Machine-learning estimates, not calculations

Compound & Method & Remark & W$_{sep}$ [J/m^2] \\
\hline
P63/mcm Ti5Si3(0001) on R-3m Sb2Te2Se(0001) & ML-predicted r²SCAN+rVV10 & this method failed a lab check: work of separation & 2.26 \\